Estimates for ideal, clean interfaces

compound & functional & remark & work of separation [J/m²] \\
\hline
P63/mmc TaS2(0001) on Pm-3n V3Sb(111) & estimated r2SCAN+rVV10 & - & 2.48 \\
P-6m2 NbN(10-11) on I4/m Nb5Te4(110) & estimated r2SCAN+rVV10 & - & 1.93 \\
Ru5Si3(010) [Pbam] on ScGe2(010) [Cmcm] & estimated r2SCAN+rVV10 & - & 3.79 \\
Nb5N6(10-12) [P6_3/mcm] on Ca2Al2O5(010) [Ima2] & estimated r2SCAN+rVV10 & this method failed a lab check: work of separation & 2.29 \\
Ti2GaC(0001) [P6_3/mmc] on ZnCN2(110) [I-42d] & estimated r2SCAN+rVV10 & this method failed a lab check: work of separation & 2.48 \\
Fd-3m ZrW2(110) on Cmcm La3TaO7(100) & estimated r2SCAN+rVV10 & this method failed a lab check: work of separation & 1.97 \\
Y2C3(110) [I-43d] on Ag2O(110) [Pn-3m] & estimated r2SCAN+rVV10 & this method failed a lab check: work of separation & 4.39 \\
TaNi2(110) [I4/mmm] on VRh3(100) [Pm-3m] & estimated r2SCAN+rVV10 & - & 5.15 \\
P6/mmm ZrB2(10-11) on I-42m Cu2CdGeTe4(001) & estimated r2SCAN+rVV10 & this method failed a lab check: work of separation & 1.64 \\
NdSe(100) [Fm-3m] on ZrGe2(010) [Cmcm] & estimated r2SCAN+rVV10 & - & 2.01 \\
Mo2N(100) [I4_1/amd] on NbGe2(10-10) [P6_222] & estimated r2SCAN+rVV10 & - & 2.9 \\
Mo(110) on Ti-terminated Ti2SC(0001) & estimated r2SCAN+rVV10 & this method has passed no lab check, and failed one on pairs that react & 4.63 \\
R-3m RbLuSe2(10-14) on Fm-3m NaBr(110) & estimated r2SCAN+rVV10 & - & 0.4 \\
Ir3Si(001) [I4/mcm] on BaAg5(11-21) [P6/mmm] & estimated r2SCAN+rVV10 & - & 2.87 \\
Co2MnGe(111) [Fm-3m] on PtAl(100) [P2_13] & estimated r2SCAN+rVV10 & - & 3.7 \\
Pt(001) on AlN(11−20) & estimated r2SCAN+rVV10 & this method failed its lab check & 2.77 \\
SrPd5(10-10) [P6/mmm] on HfN(100) [Fm-3m] & estimated r2SCAN+rVV10 & - & 3.44 \\
Ir(111) [Fm-3m] on ZnSe(110) [F-43m] & estimated r2SCAN+rVV10 & this method failed a lab check: work of separation & 1.63 \\
P63/mmc Ru(10-10) on R-3m B(11-20) & estimated r2SCAN+rVV10 & this method failed a lab check: work of separation & 4.46 \\
CoSi2(111) [Fm-3m] on Cr(111) [Im-3m] & estimated r2SCAN+rVV10 & - & 4.07 \\
Ag3Sn(021) [Pmmn] on TaN(10-11) [P-6m2] & estimated r2SCAN+rVV10 & - & 2.72 \\
WN(10-10) [P-6m2] on AcH2(110) [Fm-3m] & estimated r2SCAN+rVV10 & - & 1.85 \\
Pm-3m TiRu(110) on Imma BaAg2(112) & estimated r2SCAN+rVV10 & - & 2.32 \\
TaC(100) [Fm-3m] on YSb(100) [Fm-3m] & estimated r2SCAN+rVV10 & - & 1.09 \\
Pm-3m LaZn(110) on Fd-3m Si(100) & estimated r2SCAN+rVV10 & this method failed a lab check: work of separation & 2.36 \\
P63/mmc Mg(10-11) on Pm-3m SrHg(110) & estimated r2SCAN+rVV10 & - & 1.26 \\
Au(100) [Fm-3m] on Ni3Sn4(100) [C2/m] & estimated r2SCAN+rVV10 & - & 2.48 \\
Fddd TiSi2(111) on I4/mmm HfH2(101) & estimated r2SCAN+rVV10 & - & 2.26 \\
PdCoO2(01-12) [R-3m] on Al(110) [Fm-3m] & estimated r2SCAN+rVV10 & - & 2.7 \\
Cu(111) on α-silicon nitride-structured Si3N4(10−10) & estimated r2SCAN+rVV10 & this method failed its lab check & 2.09 \\
TaAs(001) [I4_1md] on Pd7Se2(001) [P2_1/c] & estimated r2SCAN+rVV10 & - & 3.94 \\
P-3m1 BaMg2Bi2(10-11) on P42/mmc PtS(110) & estimated r2SCAN+rVV10 & - & 1.36 \\